Estimates for ideal, clean interfaces

| Compound | Method | Remark | Interfacial work of separation [J/m2] |
|---|---|---|---|
| tetragonal W5Si3(101) with a tetragonal TiGa3(101) overlayer | ML-r2SCAN+rVV10 | - | 4.16 |
| hexagonal KSnAs(10-10) with a tetragonal SnF4(001) overlayer | ML-r2SCAN+rVV10 | - | 0.74 |
| Os(0001)/OsB2(110) | ML-r2SCAN+rVV10 | this method has passed no lab check, and failed one on pairs that react | 4.63 |
| P-3m1 PdTe2(0001) on Fd-3m Bi2Ir2O7(111) | ML-r2SCAN+rVV10 | - | 1.23 |
| rock-salt InTe(100) with a Mn5Si3-type Y5Si3(10-10) overlayer | ML-r2SCAN+rVV10 | - | 1.87 |
| rhombohedral Sr2NI(10-11) with a trigonal SrZn2As2(10-11) overlayer | ML-r2SCAN+rVV10 | - | 0.48 |
| TiAl(101)/C-terminated WC(0001) | ML-r2SCAN+rVV10 | this method has passed no lab check, and failed one on pairs that react | 7.76 |
| P63/mmc Ti2AlC(0001) on Pnma SrCaSn(100) | ML-r2SCAN+rVV10 | this method failed a lab check: work of separation | 1.4 |
| P-6m2 WC(10-11) on P63/m Si3N4(10-10) | ML-r2SCAN+rVV10 | this method failed a lab check: work of separation | 4.04 |
| F-43m ZnS(110) on I-42m Cu2ZnGeSe4(001) | ML-r2SCAN+rVV10 | - | 0.45 |
| cubic InSb(111)A with a hexagonal BaAgSb(11-20) overlayer | ML-r2SCAN+rVV10 | - | 0.94 |
| cubic YPd3(111) with a rhombohedral Bi(0001) overlayer | ML-r2SCAN+rVV10 | - | 1.4 |